Neural-network predictions for possibly hypothetical materials (not first-principles results)

TiRuSe in Cm, no. 8 was studied in ML-DFT-r2SCAN, where its largest longitudinal piezoelectric modulus d equals 10.1 pC/N.
Within ML-r2SCAN+rVV10 and r2SCAN, CsDyGeS4 in P2_12_12_1, no. 19 is found to have a largest longitudinal piezoelectric modulus d of 0.3 pC/N.